Learned estimates of DFT results (not simulated directly):

crystal, space group, functional, remark, result
In2AsP covered by amorphous Ta0.7La0.3O1.34N0.57, -, ML-r2SCAN with hybrid band edges, a learned potential made the glass; this method failed a lab check, ΔE_c (Ta0.7La0.3O1.34N0.57 minus In2AsP) 1.96 eV
"Te-Se-Al-Si glass (34 at.% Se, 12 at.% Al and 11 at.% Si, balance Te)", -, ML-DFT (r2SCAN), a learned potential made the glass, DC dielectric constant 13.8
orthorhombic BaNiPdS3 (barium nickel palladium sulfide), "Cmcm, No. 63", ML-DFT (r2SCAN), -, estimated electronic band gap 0.00 eV
TiAl(101) on In2O3(110) (bixbyite structure), -, ML-r2SCAN+rVV10, this method failed a lab check, work of separation 2.84 J m-2